Estimates for ideal, clean interfaces

compound & theory & remark & W_sep [J/m2] \\
\hline
P63/mmc AgAlO2(11-20) with a C2/c BiVO4(110) overlayer & estimated r²SCAN+rVV10 & - & 1.09 \\
Al3Sc(111) deposited on C40-type NbSi2(0001) & estimated r²SCAN+rVV10 & this method has passed no lab check, and failed one on pairs that react & 3.22 \\
Pa-3 PdAs2(110) with a Pa-3 CuS2(100) overlayer & estimated r²SCAN+rVV10 & - & 0.88 \\
R-3c AlF3(0001) with a P-3m1 ZrS2(0001) overlayer & estimated r²SCAN+rVV10 & - & 0.15 \\
Fd-3m LaRh2(111) with a Fd-3m LaRu2(111) overlayer & estimated r²SCAN+rVV10 & - & 3.33 \\
Im-3m Mo(100) with a Ccce AuSn4(110) overlayer & estimated r²SCAN+rVV10 & - & 3.53 \\
R-3c Al2O3(0001) with a Cmc21 Mg2PN3(100) overlayer & estimated r²SCAN+rVV10 & - & 1.94 \\
Cmcm LaRh(001) with a P63/mcm Hf5Ge3(10-10) overlayer & estimated r²SCAN+rVV10 & - & 2.94 \\